# Surrogate-model predictions for real and hypothetical materials

Crystal; Space group; Theory; Real part of the dielectric function at 633 nm
Ba1 Ca2 Pd1; R3m; ML-DFT (r2SCAN); -7.3
Ag1 Ce1 In1 Pd1; R3m; ML-DFT (r2SCAN); -4.5
Al1 Cr6 Fe1; P-4m2; ML-DFT (r2SCAN); 9.7
Ga4 La1 Ni6; C2/m; ML-DFT (r2SCAN); -6.8
La2 Mg1 N1 Ta1; P4/mmm; ML-DFT (r2SCAN); -2.9
Mg5 Rh2 Zn12 Zr4; P6/mmm; ML-DFT (r2SCAN); -3.7
Sc3RhAl3Ge2; P-62m; ML-DFT (r2SCAN); 10.6
Ge1 N1 Rh1 Sr1; P4/nmm; ML-DFT (r2SCAN); 5.5
ordered TiGa0.2Al0.8; P4/mmm; ML-DFT (r2SCAN); 1.1
Rh2ZrTa2; P4/mbm; ML-DFT (r2SCAN); -2.3
Cu4 Ge4 Pr3; C2/m; ML-DFT (r2SCAN); 5.3
Ca5Al2Sn5; C2/m; ML-DFT (r2SCAN); 1.8
Ge1 P2 Pd1; Pnma; ML-DFT (r2SCAN); 10.1
SeZr2Zn6; P6/mmm; ML-DFT (r2SCAN); 1.8
Ti4RuPt3; P63/mmc; ML-DFT (r2SCAN); 4.7
Au4 In3 Si1; Pmm2; ML-DFT (r2SCAN); -26.1